{"compound": "silver indium aluminum oxide (Ag₂InAlO₄)", "space_group": "P-3m1", "method": "ML-DFT (r2SCAN)", "effective mass of holes [m0]": 1.91}
{"compound": "Ag2CdSi2P4", "space_group": "I-4", "method": "ML-r2SCAN+rVV10", "effective mass of holes [m0]": 0.46}